compound	symmetry	method	ρ(300 K) [μΩ-cm]
Mg2IrPt	P4/mmm	ML-r²SCAN	3.90
Al4SiC2	P63/mmc	ML-GGA-PBEsol	27.7
Ta2Nb2InSnC2	P4/nbm	ML-r²SCAN	28.7
C2Mg3Hg3	R3m	ML-r²SCAN	13.7
MgSc3V4InRh9	Imm2	ML-r²SCAN	71
Y6C3Te2	R-3m	ML-r²SCAN	97
Ba3LaZnIr3	R-3m	ML-r²SCAN	56
Sr6As4P8Pt3Au2	Immm	ML-r²SCAN	72
CrB-type ThCo	-	ML-PBEsol + spin-orbit coupling	18.7
Fe3InS4	I-42m	ML-GGA-PBEsol	98
Er3Al3Co6Ni2Ge10Pd	I-4m2	ML-r²SCAN	30.7
Ta3TiS2	Pm	ML-r²SCAN	85
Sc4Nb5C4N5	P-3m1	ML-r²SCAN	66
Mg15NbFe6Si3Ir3	F-43m	ML-GGA-PBEsol	125
Sc3As2S	Immm	ML-r²SCAN	16.7
CuGeAs2S2	R-3m	ML-r²SCAN	63